Tb2Pr3S5 (space group P3m1)
functional: ML-r2SCAN
interband contribution to ε2 at 1.25 eV: 6.8

Ba3ScNi3Au5 (space group Pm-3m)
functional: ML-r2SCAN
interband contribution to ε2 at 1.25 eV: 17.9